a GaO<sub>7</sub>SbScY(100) slab (space group Imma) (from the bulk band edges) was studied in ML-r²SCAN, where its IP equals 6.66 eV.